Estimates, from a fitted model

# ML-estimated volume per atom [Å³]; ML-estimated Debye temperature Θ_D [kelvin]; ML-estimated bulk modulus [GPa]; ML-estimated polycrystalline shear modulus [GPa]; ML-estimated thermal conductivity k [W/(m K)]
Cs4TlHg2PdBr13: 35.9 119 16.9 7.5 0.321
Mg3Se2Te: 28.1 236 47.8 15.1 4.57
TlSnPO6: 12.63 370 114 47.7 6.0
LaCuTe2: 27.3 213 53 27.0 1.12
RbGeBiSe0.02S3.98: 27.4 188 20.5 12.5 0.62
MgYSi4N7: 10.88 778 192 113 6.5
ZnSr3CN4: 16.56 321 69 30.4 1.79
SrFe0.25Ni0.75O3: 11.68 403 123 52 2.37
AlSBr7 (Pc): 33.7 118 8.2 4.52 0.79
K0.85Tl0.15PrF4: 15.65 307 61 27.1 1.79
Si2Au: 17.73 321 113 48.5 16.2
BaYbSe3: 28.0 191 52 21.5 0.86
K2FO3: 17.77 259 23.8 10.1 1.11
Cs3CeSnCl10: 32.8 147 14.6 7.0 0.461
K3W2Br9: 30.6 133 15.4 7.4 0.87
BaNaBi2Nb3O12 (Aea2): 13.64 359 88 52 0.95
KAu2O2: 18.17 174 47.8 15.2 1.69
Ce4Ga12Fe: 19.80 291 83 47.4 9.0
KSi2Au3 (Pnma): 20.9 203 66 25.7 19.4
NiAs2S5: 20.7 237 24.9 17.1 2.72
H2C4SeCl2O2 (C2/c): 15.48 195 9.9 5.3 1.94
KCr2HO7: 14.47 263 20.1 10.6 1.64
Co2NiPtO6: 9.88 420 191 77 6.7
Cu0.95Pt0.05: 11.90 333 150 51 206
Pd3Si: 13.99 320 181 59 10.1
MnCu2I: 20.2 179 49.7 17.5 9.8
KInGeSe4: 30.0 164 18.7 10.1 0.88
Hg3PIO4: 18.50 169 47.9 17.0 1.01
Mn3HoSc3O9: 12.00 491 162 68 3.05
Al3Sc0.25Hf0.75: 17.27 467 103 76 29.1
Cs4GeO4: 24.4 160 29.7 9.6 0.66
Ag4CoGd: 18.39 216 93 31.4 22.5